Machine-learning estimates, not calculations

According to ML-estimated HSE06, I substituting for C immediately neighbouring a single Ge atom replacing Si in 3C-SiC (space group F-43m) (remark: shallow levels aren't counted) has a +2/+1 ionization level above the VBM of 1.62 eV. According to ML-predicted HSE06, the nearest-neighbour pair of Te substituting for O and the Ti_Hf substitutional defect in monoclinic HfO2 (remark: shallow levels aren't counted) has a (+6/+4) level measured from the valence band maximum of 0.85 eV. At the ML-HSE06 level, P at a site normally held by Si next to Sr occupying one Si site in α-quartz SiO2 shows a binding energy of the pair in charge state -3 of -0.08 eV. According to ML-estimated r2SCAN, Pd(i)(+1) in ZrO2 (tetragonal) has a migration enthalpy of 1.28 eV. At the ML-predicted HSE06 level, interstitial Cl next to interstitial Cr in θ-Al2O3 (remark: shallow levels aren't counted) shows a +3/+2 ionization level above the VBM of 1.28 eV. At the estimated HSE06 level, nitrogen at an oxygen site paired with strontium in place of one gallium atom in β-Ga2O3 (space group C2/m) shows an equilibrium binding energy at the host's own trapped hole's level of 0.82 eV. According to ML-estimated HSE06, F substituting for O next to Si replacing a Hf atom in HfZrO4 (space group Pc) (an ordered alloy) (remark: shallow levels aren't counted) has a ε(-1/-3) above the valence band maximum of 5.24 eV.